To the reader: each result here is what a machine-learned model estimates the named functional would give, not a calculation or measurement. Some random noise has been added.

Entry for one Ni atom in an interstitial position paired with a single Sc atom replacing Ge at nearest-neighbour distance in SiGe (remark: all defects neutral): ML-estimated HSE06 pair binding energy = 2.57 eV.
Density functional theory with ML-estimated HSE06 puts the attachment energy (one extra neutral interstitial joining a neutral cluster, positive if bound) for Si containing an extra Zr atom between lattice sites attached to a vacancy decorated with four B on adjacent substitutional sites at about 4.38 eV.
Question: For an extra Pt atom between lattice sites added to the vacancy-dopant cluster In4V in Si (Fd-3m), what is the trapping energy (energy released when the neutral cluster binds one more neutral interstitial) in ML-estimated HSE06? Answer: 1.8 eV.
The ML-estimated HSE06 prediction for the incremental binding energy (separate cluster and interstitial minus the combined complex, all neutral) of a vacancy with four Be on neighbouring lattice sites in Ge with an interstitial Hf atom attached is 1.5 eV.
In ML-estimated HSE06, the defect-pair binding energy (all species neutral, positive for attraction) associated with Br on the Ge sublattice with the Cr interstitial as its nearest neighbour in SiGe is about 1.5 eV.
Estimated defect-pair binding energy (all species neutral, positive for attraction) for an extra Fe atom between lattice sites and S at an interstitial site on neighbouring sites in Ge (Fd-3m) (ML-estimated HSE06): 0.9 eV.
For the 1NN complex of interstitial Fe with substitutional F on the Si site in SiGe (remark: all defects neutral), we find the ML-estimated HSE06 pairwise binding energy to be about 1.9 eV.
With the ML-estimated HSE06 functional, the pair binding strength (energy by which the neutral pair lies below its separate neutral constituents) for SiGe with an extra Sc atom between lattice sites sitting right next to Al on the Ge sublattice works out to 1.75 eV.
The table lists the ML-estimated HSE06 binding energy of the added interstitial for an extra S atom between lattice sites trapped by a vacant site bordered by one C in substitutional positions in germanium (remark: all defects neutral) as 3.6 eV.
